Estimates, from a fitted model

ML-estimated band gap [eV]
Rb₃Ta₂SiO₁₁ = 4.21
Eu0.08Lu0.92HCl = 1.12
Na₆NiSe₂.₄S₁.₆ = 1.53
NaY(Ti₂O₅)₂ = 3.33
ZnSe₀.₉₇O₀.₀₃ = 2.54
GaCl₂.₉₆F₀.₀₄ = 5.71
Cd₀.₁₅Co₂.₈₅O₄ = 1.57
KCdAs = 0.43